Estimates for ideal, clean interfaces

formula, method, remark, W_sep [J m-2]
film of Ir4Si5 (001) on YCuO2 (11-20), surrogate r²SCAN+rVV10, this method failed a lab check: work of separation, 2.3
film of LaSn3 (111) on BAs (111)A, surrogate r²SCAN+rVV10, this method failed a lab check: work of separation, 2
Cmc21 Bi2SiO5(110) on R-3m SrCN2(01-12), surrogate r²SCAN+rVV10, -, 1.2
Fm-3m Rb2TeCl6(110) on F-43m ZnSe(110), surrogate r²SCAN+rVV10, -, 0.2